Machine-learning estimates, not calculations

{"compound": "film of L12 ThRh3 (110) on skutterudite iridium triarsenide (110)", "method": "surrogate r2SCAN+rVV10", "remark": "this method failed a lab check: work of separation", "work of separation [J/m²]": 3.8}
{"compound": "film of C15 LuIr2 (100) on cubic TiRu (110)", "method": "surrogate r2SCAN+rVV10", "work of separation [J/m²]": 4.4}
{"compound": "film of orthorhombic calcium bromide (110) on rhombohedral RbDyO2 (10-14)", "method": "surrogate r2SCAN+rVV10", "work of separation [J/m²]": 0.4}
{"compound": "AgMg (110)/Al-terminated Ti2AlC (0001) interface", "method": "surrogate r2SCAN+rVV10", "remark": "this method has passed no lab check, and failed one on pairs that react", "work of separation [J/m²]": 2.2}
{"compound": "P63/mmc Mg(0001) on I4/m CsAgO(110)", "method": "surrogate r2SCAN+rVV10", "remark": "this method failed a lab check: work of separation", "work of separation [J/m²]": 0.6}
{"compound": "film of cubic niobium nitride (100) on cubic YbHg (100)", "method": "surrogate r2SCAN+rVV10", "work of separation [J/m²]": 2.1}
{"compound": "film of hexagonal strontium (10-11) on tetragonal molybdenum dioxide (100)", "method": "surrogate r2SCAN+rVV10", "work of separation [J/m²]": 2.4}
{"compound": "film of cubic ruthenium aluminide (110) on hexagonal lanthanum (0001)", "method": "surrogate r2SCAN+rVV10", "work of separation [J/m²]": 3.3}
{"compound": "film of hexagonal hafnium (10-10) on cubic zirconium carbide (100)", "method": "surrogate r2SCAN+rVV10", "work of separation [J/m²]": 3.6}
{"compound": "film of orthorhombic V3B4 (001) on hexagonal beryllium oxide (10-10)", "method": "surrogate r2SCAN+rVV10", "remark": "this method failed a lab check: work of separation", "work of separation [J/m²]": 1.5}
{"compound": "film of hexagonal ZrNi3 (10-10) on tetragonal Nb3B2 (111)", "method": "surrogate r2SCAN+rVV10", "work of separation [J/m²]": 5.1}
{"compound": "film of hexagonal niobium disilicide (10-10) on MAX-phase Zr2InN (10-10)", "method": "surrogate r2SCAN+rVV10", "work of separation [J/m²]": 2.9}
{"compound": "film of fcc lead (100) on bcc lithium (110)", "method": "surrogate r2SCAN+rVV10", "work of separation [J/m²]": 1.2}
{"compound": "C2/m CuAl(10-1) on P4/mmm TiAl(110)", "method": "surrogate r2SCAN+rVV10", "work of separation [J/m²]": 3.1}
{"compound": "film of bcc potassium (100) on hexagonal gallium nitride (10-10)", "method": "surrogate r2SCAN+rVV10", "remark": "this method failed a lab check: work of separation", "work of separation [J/m²]": 0.9}
{"compound": "film of cubic calcium (111) on hexagonal SrAg5 (0001)", "method": "surrogate r2SCAN+rVV10", "work of separation [J/m²]": 1.8}
{"compound": "film of rutile ruthenium dioxide (101) on tetragonal cobalt distannide (110)", "method": "surrogate r2SCAN+rVV10", "work of separation [J/m²]": 1.9}
{"compound": "film of tetragonal titanium trialuminide (112) on cubic SrTl (110)", "method": "surrogate r2SCAN+rVV10", "work of separation [J/m²]": 1.6}
{"compound": "film of orthorhombic divanadium carbide (010) on hexagonal nickel arsenide (10-10)", "method": "surrogate r2SCAN+rVV10", "work of separation [J/m²]": 2.8}
{"compound": "palladium (111)/YB-terminated yttrium diboride (11−21) interface", "method": "surrogate r2SCAN+rVV10", "remark": "this method has passed no lab check, and failed one on pairs that react", "work of separation [J/m²]": 4.1}
{"compound": "P21/c Pd7Se2(100) on Pm-3m TiIr3(110)", "method": "surrogate r2SCAN+rVV10", "work of separation [J/m²]": 3.8}
{"compound": "film of hexagonal molybdenum diselenide (0001) on cubic germanium (100)", "method": "surrogate r2SCAN+rVV10", "work of separation [J/m²]": 0.5}
{"compound": "film of tetragonal Zr3Te (110) on orthorhombic trinickel boride (010)", "method": "surrogate r2SCAN+rVV10", "work of separation [J/m²]": 5.3}
{"compound": "film of bcc niobium (100) on cubic niobium nitride (100)", "method": "surrogate r2SCAN+rVV10", "work of separation [J/m²]": 2.8}